Estimates for ideal, clean interfaces

formula & theory & remark & reversible work per unit area to separate the interface into two free surfaces [J m⁻²] \\
\hline
TiAl (101) on a B-ended TaB2 (0001) substrate & surrogate r2SCAN+rVV10 & this method has passed no lab check, and failed one on pairs that react & 4.2 \\